cubic K₂S(111) deposited on orthorhombic LaOS(110); ML-r2SCAN+rVV10 (remark: this method failed a lab check); work of separation 0.74 J/m²